Ac3 Bi1 Te6 [P4<sub>2</sub>/nmc, #137], (201) surface plane, from the bulk band edges
functional: ML-r2SCAN+rVV10
ionization energy: 5.03 eV

Cu3 La1 O12 Ti4 [Im-3, #204]
functional: ML-r2SCAN meta-GGA
energy of formation: -2.67 eV/atom

Al2 O4 Sr1 [P2<sub>1</sub>, #4]
functional: ML-r2SCAN meta-GGA
electronic permittivity: 2.77

Cu7 S4 Tl1 [P4/n, #85]
functional: ML-r2SCAN meta-GGA
shear modulus: 16.1 GPa

Ta5Si3 on H-terminated diamond(111)
functional: ML-r2SCAN meta-GGA
interface energy: 1.47 J/m²

amorphous La66B25C9 at 2.000 g/cm³
functional: ML-r2SCAN meta-GGA
remark: a learned potential made the glass
static dielectric constant: 17.9

amorphous Si72Nb16B12 oxynitride with 49% N
functional: ML-r2SCAN meta-GGA
remark: a learned potential made the glass
static dielectric constant: 8.0

SrY2NiO5 [Immm], (100) surface, from the bulk band edges
functional: ML-HSE06 hybrid DFT
ionization energy: 4.66 eV